# Approximate values from a learned model for possibly hypothetical materials (not calculations)

Within ML-r2SCAN+rVV10 with HSE06 band edges, the Pt (001)/orthorhombic perovskite-type YAlO$_3$ (001) interface is found to have a φ$_{Bn}$ of 4.2 eV.
Within ML-r2SCAN+rVV10 with HSE06 band edges, the Au (111)/orthorhombic perovskite-type LaScO$_3$ (010) interface is found to have a φ$_{Bn}$ of 4.0 eV.